Learned estimates of DFT results for real and hypothetical materials (not first-principles results)

- BaMnN7Ta3 [No. 62]: ML-r2SCAN bulk modulus B 127 GPa
- Na2CeYSe4 [P2/m]: ML-r2SCAN predicted band gap 0.79 eV
- TiO2-doped GeO2 glass (18 mol% TiO2): ML-r2SCAN with HSE06's shift (remark: a learned potential made the glass; this method failed a lab check) predicted Tauc band gap 4.94 eV
- AgPd4Si [No. 160]: ML-r2SCAN predicted band gap 0.00 eV
- TeO2-SiO2-TiO2-Al2O3 glass (molar ratio 60.2:26.5:11.2:2): ML-r2SCAN with HSE06's shift (remark: a learned potential made the glass; this method failed a lab check) predicted Tauc band gap 3.71 eV
- CCu3Pt (110) surface [No. 221]: ML-r2SCAN workfunction 4.62 eV
- amorphous SiO2/HfO2 interface modified by an oxide layer of 50 at.% Ac and 50 at.% Sr on a cation basis: ML-r2SCAN (remark: a learned potential made the glass; this method failed a lab check; the HfO2 is largely crystalline) threshold voltage shift ΔVth -0.920 V
- Ra3(BO3)As [P63/mmc]: ML-HSEsol predicted band gap 2.11 eV
- Mo8O24Sr [No. 200]: ML-r2SCAN predicted band gap 0.00 eV
- Br8O2Se2Sn [No. 15]: ML-r2SCAN+rVV10 enthalpy of formation -0.52 eV/atom
- K2SeCl2F4 [I4/mmm]: ML-r2SCAN enthalpy of formation -2.01 eV/atom
- C5TiW4 [No. 194]: ML-r2SCAN (remark: without LO-TO splitting) maximum zone-center phonon frequency (no LO-TO splitting) 731 1/cm
- InPb2Sb [No. 122]: ML-r2SCAN+rVV10 bulk modulus B 35.5 GPa
- β-Al0.75Ga1.25O3/β-Al1.25In0.25Ga0.5O3 on β-Al0.5Ga1.5O3(001): an ML model of a dielectric-dependent hybrid+SOC (remark: this method failed a lab check) valence-band offset (β-Al0.75Ga1.25O3 minus β-Al1.25In0.25Ga0.5O3) 0.13 eV
- Al2Hf3In4N3Sc6 [No. 1]: ML-r2SCAN rigidity modulus 69 GPa
- fcc Rh, dilute Cu solute: ML-r2SCAN solution enthalpy referenced to the pure solute element 0.30 eV
- I4/mcm TlInSe2(100) on R3c Ag3AsSe3(11-20): ML-r2SCAN+rVV10 with HSE06 band edges valence-band offset (TlInSe2 minus Ag3AsSe3) -0.67 eV
- AsBa3N [No. 194], As vacancy defect: ML-HSE06 (remark: further charges may be stable) E(+/0) - E_VBM 1.40 eV
- O15Zr8 [No. 25]: ML-r2SCAN ε(0) 62.2
- Au6Ba2Pd4Si10Sr3 [No. 38], neutral Au vacancy defect, gold-rich environment: ML-r2SCAN ΔEf 1.24 eV
- La5Rh19Sb12 [No. 189]: ML-r2SCAN bulk modulus B 146 GPa
- Mg3Ti4 (21-31) surface [No. 191]: ML-r2SCAN surface energy γ 1.52 J/m²
- As2S3Tm3 [No. 139]: ML-HSE06 (remark: 4f levels left out) predicted band gap 0.00 eV
- lead hafnate/Pb0.5Sr0.5TiO3 heterojunction (substrate: AgNbO3(001)): an ML model of a dielectric-dependent hybrid+SOC (remark: this method failed a lab check) valence-band offset (PbHfO3 minus Sr0.5Pb0.5TiO3) -0.18 eV